At the ML-HSE06, on the structure from r2SCAN level, Rb₃CuGeIrO₆ (P2₁/c) shows an ε_∞ (HSE06) of 3.3. According to ML-r2SCAN with HSE06 band edges, substitutional fluorine on the oxygen site (F_O) in Lu₂WO₆ (P4₂/mnm) (remark: further charges may be stable) has a (+/0) charge transition level above the VBM of 3.3 eV.